Estimates, from a fitted model

# ML-estimated formation enthalpy [eV/atom]; ML-estimated Young modulus [gigapascals]; ML-estimated α_L [×10⁻⁶ K⁻¹]; ML-estimated highest phonon frequency [THz]; ML-estimated room-temperature thermal conductivity [W/mK]
Eu₃TaTi₃O₁₃ | -3.44 221 6.8 24.3 2.48
K13ZnSb3As2 | -0.54 18.6 34.0 6.43 0.81
AlHg3 | -0.05 23.4 30.9 5.72 27.5
Pr2Er6Ga6Se9S12 | -1.65 72 9.9 11.0 0.99
Ca₀.₂Ba₃.₈As₂.₆ | -1.25 41.3 17.4 5.55 0.69
TiSi₂S₆ | -1.00 32.7 14.6 18.1 3.57
MoInB (No. 63) | -0.20 242 8.9 19.3 27.1
YMnGaPdO₇ | -2.09 204 7.8 21.4 3.03
Rb₃MoCl₉ | -1.62 17.5 39.3 10.9 0.65
Ca₅CoO₆ (No. 12) | -2.93 175 12.8 15.9 4.29
Bi₂S₂IF | -0.84 39.1 20.1 10.6 0.74
C₇N₈ | 0.36 372 7.3 50.0 215
ErHS (No. 216) | -1.70 158 11.5 26.2 4.62
MgFe(SiO₃)₂ (No. 15) | -2.86 168 8.8 31.4 4.68
Ce₇Sn₂ | -0.51 55 12.4 4.07 3.90
Na₄O₅Si₂ | -2.58 81 18.6 29.8 2.81
LaTeBr | -2.01 57 16.9 5.23 0.99
Ni3SO6 | -1.41 146 11.4 32.1 5.4
Cu₃AgSe₂ | -0.19 47.8 16.3 6.72 0.454
SrZrF₆ | -4.09 57 7.5 18.2 2.17
In₃Se₄ | -0.61 41.1 14.9 6.21 3.66
Cs₂IN₃ | -0.61 18.1 37.5 45.8 0.91
Ag₂TeO₄ | -0.75 45.8 12.3 21.9 1.51
Si₉Pt₂₅ | -0.59 179 10.5 11.2 6.6